All values below are estimates from a machine-learned model of what the named method would give, not calculations or measurements. Some random noise has been added.

At the estimated HSE06 level, the pairwise binding energy for C occupying one In site adjacent to Nb at an interstitial site in InP (F-43m) (remark: all defects neutral) is 3.44 eV.
In this work, the pair binding strength (energy by which the neutral pair lies below its separate neutral constituents) for F on the O sublattice in the first coordination shell of substitutional Al on the Ga site in Ga2O3 (C2/m) at the estimated HSE06 level is 0.9 eV.
Question: For a complex of the Se-on-S substitution and the Ge_Mo substitutional defect at nearest-neighbour separation in MoS2 (P63/mmc) (remark: all defects neutral), what is the defect-pair binding energy in estimated HSE06? Answer: 0.0 eV.
For the nearest-neighbour pair of Te substituting for N and one As atom in place of a host Si atom in β-Si3N4, the neutral-pair binding energy (positive when the pair is more stable than its separate neutral parts) at the estimated HSE06 level of theory is about 2.03 eV.
Checked the estimated HSE06 binding energy (separated minus paired, all defects neutral) for the nearest-neighbour pair of one Te atom in place of a host O atom and a single Cr interstitial in fluorite CeO2 and got about -0.1 eV.
The estimated HSE06 functional places the pair dissociation energy (energy needed to split the neutral pair into isolated neutral defects) for substitutional P on the O site next to a single Ni interstitial in Sc2O3 (Ia-3) at 4.1 eV.
What does estimated HSE06 give for the pair binding energy (neutral charge states, negative if unbound) of a single Cu interstitial with Au substituting for Mo as its nearest neighbour in bulk 2H-MoS2? about 1.22 eV.
The estimated HSE06 number for the pair stabilization energy (energy saved by combining two neutral defects into a neutral complex) of Sn on the Zn sublattice directly beside the Au_i defect in zinc-blende ZnSe is 1.97 eV.
Next is a complex of Cl on the S sublattice and Hf substituting for W at nearest-neighbour separation in bulk 2H-WS2, where estimated HSE06 puts the pair binding energy (neutral charge states, negative if unbound) at 1.89 eV.
The binding energy (neutral pair relative to its separate neutral parts, positive if bound) for one N atom in an interstitial position directly beside the P_N substitutional defect in Si3N4 (P63/m), according to estimated HSE06, is 3.90 eV.
In estimated HSE06, the association energy (energy released on pairing, with all species neutral) associated with the nearest-neighbour pair of a single As atom replacing P and the Mn_In substitutional defect in zinc-blende InP is 0.7 eV.
With the estimated HSE06 functional, the pair binding strength (energy by which the neutral pair lies below its separate neutral constituents) for Bi occupying one O site directly beside B occupying one Ti site in SrTiO3 (I4/mcm) works out to 3.0 eV.
Question: For SnO (P4/nmm) containing the Sc_Sn substitutional defect and a single Zr atom replacing Sn as nearest neighbours, what is the pair binding strength (energy by which the neutral pair lies below its separate neutral constituents) in estimated HSE06? Answer: 0.08 eV.
With exchange and correlation described by estimated HSE06, the binding energy for Ca on the Sr sublattice adjacent to substitutional Bi on the Sr site in SrTiO3 (remark: all defects neutral) is 0.60 eV.
For one Zn atom in place of a host Ge atom with P substituting for O as its nearest neighbour in GeO2 (P42/mnm), the estimated HSE06 association energy (energy released on pairing, with all species neutral) is 3.72 eV.
The estimated HSE06 neutral binding energy (referenced to the two isolated neutral defects, positive if pairing is favoured) for Bi occupying one Se site adjacent to one H atom in an interstitial position in zinc-blende ZnSe is 2.63 eV.
Modelling the C_O substitutional defect and an extra Al atom between lattice sites in adjacent positions in the Sc2O3 lattice with estimated HSE06, one finds that the association energy (energy released on pairing, with all species neutral) is 5.8 eV.
